At the ML-r2SCAN+rVV10 with HSE06 band edges level, the Al(100)/1L-MoSSe (S side down) contact (remark: this method failed a lab check) shows an n-type Schottky barrier of 0.39 eV.
According to ML-r2SCAN+rVV10 with HSE06 band edges, the ZrTe2/1L-α-In2Se3 (octahedral In down) contact (remark: this method failed a lab check) has an n-type Schottky barrier of -0.11 eV.